None of the values below was calculated or measured; each is a machine-learned estimate of what the named method would yield. Some random noise has been added.

The value we adopt for the estimated HSE06 interstitial-to-cluster binding energy of the Se3V cluster in silicon after capturing interstitial Zn (remark: all defects neutral) is 2.90 eV.
In estimated HSE06, the pair stabilization energy (energy saved by combining two neutral defects into a neutral complex) associated with Sb substituting for O paired with the Mo interstitial at nearest-neighbour distance in tetragonal SrTiO3 is 2.9 eV.
The estimated HSE06 value of the pair binding strength (energy by which the neutral pair lies below its separate neutral constituents) for C substituting for La and one Y atom in place of a host La atom on neighbouring sites in La2O3 (P-3m1) is -0.6 eV.
For the TiAl(101)/ZrO2-ended cubic perovskite-type BaZrO3(001) stack with 0.96 ML of Cr between the layers (remark: not checked against measurements), estimated r2SCAN gives the relaxed work of adhesion as about 1.8 J/m².
For a system consisting of substitutional Li on the Si site with Br occupying one Si site as its nearest neighbour in silicon, the estimated HSE06 pair binding strength (energy by which the neutral pair lies below its separate neutral constituents) is about 3.28 eV.
We report the estimated HSE06 pair binding energy for the 1NN complex of O at a site normally held by Ge with one Pt atom in an interstitial position in SiGe (F-43m) (remark: all defects neutral) as about 2.70 eV.
